# A fitted model's guesses for possibly hypothetical materials

At the ML-r2SCAN+rVV10 shifted to the HSE06 gap level, Ba7SeBr12 (space group No. 148) shows a refractive index in the long-wavelength limit of 1.77.
At the ML-r2SCAN+rVV10 level, Ir(111) on MgF2(100) shows an equilibrium interfacial distance d_0 of 2.58 Å.
According to ML-HSE, CoLaTeO6 (space group No. 163) has an estimated band-gap energy (incl. SOC) of 4.55 eV.
At the ML-r²SCAN level, ScP3O9 (space group No. 20) (300 K) shows a median relaxation time of heat-carrying phonons of 2.09 ps.